ML estimates (not first-principles results)

CdIn2Po4 [I-4] by ML-r²SCAN -> isotropic average of the lattice thermal conductivity tensor at 300 K without isotopic disorder (phonon Boltzmann equation, r2SCAN meta-GGA) 1.7 W/mK
SrCaGeO4 [P-1], at 300 K by ML-r²SCAN -> lattice thermal conductivity κ_pure of isotopically pure material 2.5 W/mK
S6ScY3 [Pnnm, no. 58] by ML-r²SCAN -> isotropic average of the lattice thermal conductivity tensor at 300 K without isotopic disorder (phonon Boltzmann equation, r2SCAN meta-GGA) 2.3 W/mK
ordered RuSe0.5S1.5 [R-3, no. 148], temperature: 300 by ML-r²SCAN+rVV10 -> isotropic average of the lattice thermal conductivity tensor at 300 K without isotopic disorder (phonon Boltzmann equation, r2SCAN meta-GGA) 21 W/mK
CoCuO2 [R-3m, no. 166], temperature: 300 by ML-r²SCAN -> isotropic average of the lattice thermal conductivity tensor at 300 K without isotopic disorder (phonon Boltzmann equation, r2SCAN meta-GGA) 129 W/mK
ordered Mg0.375Cd0.625O [Pmn21, no. 31], temperature: 300 by ML-r²SCAN -> isotropic average of the lattice thermal conductivity tensor at 300 K without isotopic disorder (phonon Boltzmann equation, r2SCAN meta-GGA) 9 W/mK
Bi3As4Pt3O20 [P-1], temperature: 300 by ML-r²SCAN -> isotropic average of the lattice thermal conductivity tensor at 300 K without isotopic disorder (phonon Boltzmann equation, r2SCAN meta-GGA) 2.7 W/mK
MnO6SnSr2 [I4/m, no. 87], evaluated at temperature T = 300 K by ML-r²SCAN+U -> lattice thermal conductivity κ_pure of isotopically pure material 4 W/mK
Ga8Se3S9 [Pmm2], temperature: 300 by ML-r²SCAN -> isotropic average of the lattice thermal conductivity tensor at 300 K without isotopic disorder (phonon Boltzmann equation, r2SCAN meta-GGA) 7 W/mK
SrCaAuAs [F-43m], at 300 K by ML-r²SCAN+rVV10 -> lattice thermal conductivity κ_pure of isotopically pure material 1.0 W/mK
MgMn3Se4 [Pmn21, no. 31], temperature: 300 by ML-r²SCAN -> isotropic average of the lattice thermal conductivity tensor at 300 K without isotopic disorder (phonon Boltzmann equation, r2SCAN meta-GGA) 8 W/mK
ErLaS3 [P21/m, no. 11] by ML-r²SCAN+D4 -> isotropic average of the lattice thermal conductivity tensor at 300 K without isotopic disorder (phonon Boltzmann equation, r2SCAN meta-GGA) 3.1 W/mK